Surrogate-model predictions

- tetragonal NbTe4 (100)/trigonal BaMg2Sb2 (10-11) stack: surrogate r2SCAN+rVV10 (remark: this method failed a lab check: work of separation) work of separation (WoS) 0.45 J/m^2
- cubic TmAu (100)/orthorhombic antiperovskite Ba3GeO (010) stack: surrogate r2SCAN+rVV10 (remark: this method failed a lab check: work of separation) work of separation (WoS) 1.34 J/m^2
- cubic DyH2 (110)/tetragonal MgF2 (110) stack: surrogate r2SCAN+rVV10 (remark: this method failed a lab check: work of separation) work of separation (WoS) 0.9 J/m^2
- tetragonal Mo3B2 (110)/cubic AlP (110) stack: surrogate r2SCAN+rVV10 (remark: this method failed a lab check: work of separation) work of separation (WoS) 3.08 J/m^2
- δ-NbN (100)/trigonal BeF2 (10-11) stack: surrogate r2SCAN+rVV10 (remark: this method failed a lab check: work of separation) work of separation (WoS) 1.09 J/m^2
- fcc Al (111)/tetragonal ZrS (001) stack: surrogate r2SCAN+rVV10 work of separation (WoS) 0.66 J/m^2
- hexagonal BaAgP (0001)/antifluorite Na2Te (111) stack: surrogate r2SCAN+rVV10 work of separation (WoS) 0.93 J/m^2
- rhombohedral Ba3W2O9 (01-12)/orthorhombic Sr3GeO (100) stack: surrogate r2SCAN+rVV10 work of separation (WoS) 0.8 J/m^2